Predictions of a model fitted to DFT (not first-principles results).

| formula | method | remark | valence offset (film less substrate) [eV] |
|---|---|---|---|
| P-3m1 Ho2O2Se(0001) on Pnma Ca2Sn(100) | ML-r²SCAN+rVV10 with HSE06 band edges | 4f levels left out | -2.60 |
| cubic indium antimonide (110) on an orthorhombic Ba<sub>2</sub>PdF<sub>6</sub>(100) substrate | ML-r²SCAN+rVV10 with HSE06 band edges | - | 3.23 |